Throughout this document, values are a machine-learned model's estimates of what the named functional would produce, not calculations or measurements. Some random noise has been added.

We consider β-Ga2O3 containing S occupying one O site and the Sn_Ga substitutional defect as nearest neighbours, for which the surrogate HSE06 binding energy (drop in energy from two distant neutral defects to one neutral pair) is -0.5 eV.
Here the pair binding energy for a single C interstitial as a nearest neighbour of the Pd interstitial in ZnS (remark: all defects neutral) is given by surrogate HSE06 as 2.93 eV.
In this work, the neutral-pair binding energy (positive when the pair is more stable than its separate neutral parts) for the C_i defect adjacent to the S-on-O substitution in bixbyite Y2O3 at the surrogate HSE06 level is 0.3 eV.
Estimated binding energy (energy released when two neutral defects form a neutral pair) for a single C interstitial and a single Br atom replacing O on neighbouring sites in α-Al2O3 (surrogate HSE06): 3.46 eV.
For the binding energy (cost of moving the two defects far apart, all species neutral) of the V_Ga defect with substitutional O on the Sb site as its nearest neighbour in zinc-blende GaSb, surrogate HSE06 yields 1.4 eV.
In surrogate HSE06, the pairing energy (isolated neutral defects minus neutral pair, positive if bound) associated with the nearest-neighbour pair of Pd at an interstitial site and one S atom in place of a host Te atom in zinc-blende ZnTe is 0.6 eV.
Applied to an empty W lattice site paired with the Ti_i defect at nearest-neighbour distance in bulk 2H-WS2, surrogate HSE06 gives the pair binding strength (energy by which the neutral pair lies below its separate neutral constituents) as 5.29 eV.
In the case of monolayer MoS2 containing Li occupying one Mo site and a single W atom replacing Mo as nearest neighbours, the pair binding energy (neutral charge states, negative if unbound) from surrogate HSE06 is 0.81 eV.
Evaluating the binding energy (cost of moving the two defects far apart, all species neutral) for Cu on the Si sublattice as a nearest neighbour of substitutional C on the Si site in hafnon, HfSiO4 with surrogate HSE06 gives 0.4 eV.
Our surrogate HSE06 estimate of the association energy (energy released on pairing, with all species neutral) for an extra Ru atom between lattice sites immediately neighbouring the Ti-on-Hf substitution in HfSiO4 is 1.6 eV.
For reference, the surrogate HSE06 binding energy for an extra vanadium atom between lattice sites paired with Si on the O sublattice at nearest-neighbour distance in α-Al2O3 (remark: all defects neutral) is 5.22 eV.
The predicted defect-pair binding energy (all species neutral, positive for attraction) for one Sn atom in place of a host Mo atom paired with the Br_S substitutional defect at nearest-neighbour distance in bulk 2H-MoS2, using surrogate HSE06, is 1.3 eV.
For the pair binding energy (energy of the isolated neutral defects minus that of the neutral pair) of one Fe atom adsorbed on the sheet and a vacant Te site side by side in monolayer MoTe2, surrogate HSE06 yields 0.69 eV.
The surrogate HSE06 result for the defect-defect binding energy of the 1NN complex of Cr at a site normally held by W with Cr at a site normally held by W in monolayer WS2 (remark: all defects neutral) is 0.85 eV.
The surrogate HSE06 number for the neutral-pair binding energy (positive when the pair is more stable than its separate neutral parts) of P on the N sublattice adjacent to substitutional P on the Ga site in GaN (P63mc) is 1.2 eV.
For an interstitial F atom trapped at the Sb vacancy in zinc-blende GaSb, we find the surrogate HSE06 binding energy (neutral pair relative to its separate neutral parts, positive if bound) to be 2.1 eV.
